# ML estimates for possibly hypothetical materials (not calculations)

Calculations on scandium trialuminide (100) [Pm-3m] on top of CuBSe2(101) [I-42d] with ML-r²SCAN+rVV10 (remark: this method failed a lab check) yield an ideal work of separation (W_sep) of 1.62 J/m2.

With ML-r2SCAN, we obtain for rhombohedral AsGaO3 in R3c an ε(0) of 11.0.

Calculations on a neutral missing O atom (v_O) in monoclinic CaLi2GeO4 in Pc (oxygen-rich environment) with ML-HSE06 yield a defect formation enthalpy ΔHf of 4.26 eV.

With ML-HSE06, we obtain for tetragonal TiCuNaTeSb2 in P4/mmm an estimated band gap of 0.00 eV.